These calculated values have been blurred a little, so none is exact.

In the approximate DFT-HSE06 description of interstitial F at the AlAs/GaAs(001) interface (1.56×10¹⁴ per cm²), the segregation energy E_seg from the AlAs interior is -0.14 eV.
System: the complex formed by an aluminum-for-silicon substitution and a phosphorus-for-silicon substitution (Al_Si–P_Si) in zircon-type HfSiO4 (remark: Al_Si–P_Si(-2) has rearranged away from the named sites); functional: approximate DFT-r2SCAN; (-2/0) defect level above the top of the valence band: 5.30 eV.
The short answer is that the approximate PBE0 (+1/+2) defect level above the top of the valence band for the complex formed by a niobium-for-zirconium substitution and a silicon-for-zirconium substitution (Nb_Zr–Si_Zr) in m-ZrO2 is 1.13 eV.
Approximate DFT-HSE06 predicts the E_b for neutral pair from neutral constituents (isolated defects minus complex) for the complex formed by a substitutional silicon impurity and a lithium interstitial (Si_Ge–Li_i) in diamond-cubic Ge (Fd-3m, No. 227) to be about 0.38 eV.
In the approximate DFT-HSE06 description of the complex formed by a zirconium-for-hafnium substitution and a hafnium vacancy (Zr_Hf–V_Hf) in ferroelectric orthorhombic HfO2 (remark: the host may rearrange around Zr_Hf–v_Hf(-1); Zr_Hf–v_Hf can rearrange into a lower defect), the (-2/-1) defect level below the bottom of the conduction band is about 3.64 eV.
Here the E_b for (Ga_Ge-V_O)′ from Ga_Ge′ + V_O× (isolated defects minus complex) for the complex formed by a gallium-for-germanium substitution and an oxygen vacancy (Ga_Ge–V_O) in rutile GeO2 (P4_2/mnm, No. 136) is given by approximate DFT-HSE06 as 0.5 eV.
Entry for a (10-13) grain boundary in Ru with S in hole 1: approximate LDA (Quantum ESPRESSO, on a learned potential's structure) mean segregation energy ΔE_seg per point defect = -1.3 eV.
If you need the substitutional impurity energy on the phosphorus site in the sixth atomic plane of InP, referenced to the principal interface site for Bi substituting for As or P at the In0.5Ga0.5As/InP(001) interface (1.43×10¹⁴ per cm²), approximate DFT-r2SCAN gives about 0.1 eV.
For the (-1/0) defect level above the top of the valence band for the complex formed by a manganese-for-gallium substitution and a hydrogen interstitial (Mn_Ga–H_i) in hexagonal GaN (remark: at or just beyond a band edge in HSE06), the approximate DFT-HSE06 value is 3.89 eV.
We consider V_Cu-mediated W_Cu diffusion in fcc Cu, for which the approximate DFT-r2SCAN vacancy formation energy E_f is about 0.9 eV.
